## amorphous Si0.62Al0.29La0.09O1.81
an ML model of a learned potential results
ρ_mass: 2.7 g/cm^3

## amorphous Al0.76N0.24
ML-r2SCAN results
remark: a learned potential made the glass
formation energy E_f: -0.5 eV atom⁻¹

## amorphous Co80B20 oxide
ML-r2SCAN+rVV10 results
remark: a learned potential made the glass
Young modulus: 94 GPa

## junction between Si1−xGex (x = 0.4375) and Ge on a (110) In0.625Ga0.375P substrate
ML-HSE06 + SOC results
remark: this method failed a lab check
electron barrier from Si0.5625Ge0.4375 into Ge: 0.1 eV

## Mo3Ni electrode on HfO2
ML-r2SCAN results
remark: a learned potential made the glass
unrelaxed W_sep: 2.6 J/m^2

## Sr3Al3ZnGe4 [Immm]
ML-r2SCAN results
shear modulus of elasticity: 32 GPa

## MoPt on amorphous HfO2
ML-r2SCAN results
remark: a learned potential made the glass; this method failed a lab check
effective work function of the metal on the dielectric: 4.3 eV

## BaFe2GeSe6 [P3_2], substitutional Rb on the Ba site (Rb_{Ba})
ML-HSE06 results
remark: further charges may be stable
(+/0) defect level above the top of the valence band: 0.2 eV

## junction between ZnxCd1−xSe (x = 0.3125) and CdxMg1−xSe (x = 0.625) on a (001) In0.75Al0.25As substrate
ML-HSE06 + SOC results
remark: this method failed a lab check
hole barrier from Zn0.3125Cd0.6875Se into Cd0.625Mg0.375Se: 0.3 eV

## Rb2BaOs2O7 [I4/mmm]
ML-r2SCAN results
optical dielectric constant: 6.5

## Br solute in hcp Co at 750 K
ML-r2SCAN results
grain-boundary segregation free energy ΔG_seg: -1.1 eV

## Cs2TeF7 [C2/c]
ML-r2SCAN results
average electron effective mass: 13 m_e

## InGaAs2(100) [zincblende (110)] with a BaNiO3(11-20) overlayer
ML-r2SCAN+rVV10 with HSE06 band edges results
hole barrier from BaNiO3 into InGaAs2: -2.6 eV

## NiPdCl4 [P-1]
ML-HSE06 results
predicted bandgap energy: 2.6 eV

## AGGS [I-4], substitutional N on the S site (N_{S})
ML-r2SCAN with HSE06 band edges results
remark: further charges may be stable
(0/-) defect level above the top of the valence band: 1.1 eV

## amorphous Si81La9Ba8Co2 oxynitride with 50% N
ML-r2SCAN+rVV10 results
remark: a learned potential made the glass
mass density ρm: 3.5 g/cm^3

## platinum [Fm-3m], dilute Ti impurity
ML-r2SCAN results
E_sol relative to the pure solute element: -4.1 eV

## amorphous Te0.59Si0.18As0.16P0.07
ML-r2SCAN results
remark: a learned potential made the glass
zero-frequency dielectric constant: 17

## Cr(110) on a Mo2N(101) substrate
ML-r2SCAN+rVV10 results
remark: this method failed a lab check
separation work: 4.1 J/m^2

## Mg7Nb3SnB6Sb3O30 [C2/m]
ML-r2SCAN results
κL (avg., isotopically pure, 300 K, r2SCAN-BTE): 4 W m-1 K-1

## La2Pd2O5(100) with a CeO2(111) overlayer
ML-r2SCAN+rVV10 with HSE06 band edges results
hole barrier from CeO2 into La2Pd2O5: -1.2 eV

## amorphous Hf0.3Ge0.3W0.25Sn0.15O2.25
ML-r2SCAN+rVV10 results
remark: a learned potential made the glass
mass density ρm: 6.1 g/cm^3

## amorphous Ti0.59Y0.21Al0.2O1.79
ML-r2SCAN+rVV10 results
remark: a learned potential made the glass
mass density ρm: 4.1 g/cm^3

## KO(010) on a BaSnO3(100) substrate
ML-r2SCAN+rVV10 results
remark: this method failed a lab check
ideal work of separation (W_sep): 1.5 J/m^2